# Machine-learning estimates (not simulated directly)

crystal & space group & method & estimated bandgap energy [eV] \\
\hline
Sr₇Mo₄O₁₉ & #12 & ML-HSE06 & 3.30 \\
C14F18O12S2Zn & P-1 & ML-HSE06 & 5.54 \\
MgCoGaO₄ & #74 & ML-HSE06 & 3.94 \\
Hf2Zr4Sc6O21 & C2/m & ML-HSE06 & 5.04 \\
Ca₃Be₉In₄N₁₂ & #14 & ML-DD-RSH-CAM with spin-orbit coupling & 3.18 \\
Tl₃GaF₆ & #225 & ML-HSE06 & 4.54 \\
RaMgGeO₄ & #62 & an ML model of an optimally tuned hybrid & 6.39 \\
CaSrO₂ & #19 & ML-GW (G0W0@r2SCAN) & 5.82 \\
Zn3WN4 & Cm & ML-HSE06 & 3.46 \\
delta-LiAlO₂ & - & ML-HSE06 & 8.28 \\
CuFe(NTe)(CN)₅ & #107 & ML-HSE06 & 2.78 \\
MnTe₇Se₈O₃₂ & #1 & ML-HSE06 & 2.85 \\
La8As2PCF7 & Amm2 & ML-HSE06 & 0.00 \\
Ba₂Sn₂IClF₁₀ & #2 & ML-HSE06 & 3.46 \\
RhNbO₄ & #109 & ML-GW (G0W0@r2SCAN) & 1.87 \\
Cu₅Sc₅C₁₃ & #1 & ML-HSE06 & 0.00 \\